Estimates, from a fitted model

ML-estimated incompressibility [GPa]
Cs2Sr(CO3)2, 34.8
VIn, 112
Cu2Au, 157
LuGa2Bi, 63
Ba2O4Pt, 105
LiBrO3, 30.4
NdMgZn, 47.9
IrS, 191
Zn0.9Fe0.1Se, 62
SeF6, 6.9
Nb3CoSe6, 82
Mo5As3, 201
CrTiNi, 172
V4SbS8, 63
SnSi3S4 (R3m), 36.6
Mn2TeO4, 72
Tl3BiTe3S, 23.2
SrDySi4N7, 180
Fe0.9Mn0.1Re2O8, 35.1
Sm2Sn2S7, 73
PbC2N2, 21.4
PdMgO2, 152
Ba4NbCoO8, 96
CoNb0.85Ta0.15O4, 186